Ni(111) contact to 1L-arsenene
functional: ML-r2SCAN+rVV10 with HSE06 band edges
remark: this method failed a lab check
Schottky barrier height for electrons: 0.86 eV

Cr [Im-3m], dilute W solute
functional: ML-r2SCAN
ΔH_sol (elemental solute reference): 0.78 eV